Machine-learning estimates for materials that may not exist (not simulated directly):

ML-HSE06 run on Sn10Ge3Te14 (space group R-3m) finished: estimated band gap = 0.00 eV